Machine-learning estimates for possibly hypothetical materials (not first-principles results).

Q: What does ML-r2SCAN give for CaTa4O11 [P6322, #182]?
A: The average linear thermal expansivity at T = 300 K is 5 10⁻⁶/K.